Estimates, from a fitted model

# ML-estimated bulk modulus K [gigapascals]; ML-estimated formation energy [eV per atom]
GeTe3 | 24.5 -0.09
CsEuFe4Sn4 | 48.8 -0.21
SrZr2Ge2O9 | 111 -3.0
Ho2Ir2S7 | 111 -1.3
NbTl8S7 | 22.9 -0.52
BaTmGaCoO5 | 127 -2.7
LaLiSb2 | 54 -1.0
LaCo0.49Nb0.51O3 | 151 -3.1
SrH2S2 | 20.8 -1.1
Mo3Sb6.72Te0.28 | 113 -0.10
Cl7TlZn3 | 17.1 -1.4
Fe1.02Mo0.87Ni0.11P0.95N0.05 | 235 -0.52
LiNiBP2O8 (C2/c) | 79 -2.4
ZrSb3 | 79 -0.53
BaMn0.2Al1.8Si2 | 61 -0.39
Gd2Ta4Ir2O17 | 170 -2.7
Ba8B2Se13 | 32.9 -1.7
RbC3 | 23.9 0.12
BaMn2Te2O9 | 86 -1.9
KAs2Os2 | 55 -0.22
Bi0.32Y0.68VO4 | 126 -2.8
Pd2CS | 93 -0.06
Sc2Ir2O7 | 222 -2.3
YbB2CIr2 | 227 -0.55